Values estimated by a neural network for materials that may not exist (not simulated directly)

compound; space group; case; method; VBM depth below vacuum [eV]
Ge8H8F2CoN2S2; C2/c; (100) surface, from the bulk band edges; ML-r2SCAN+rVV10; 4.7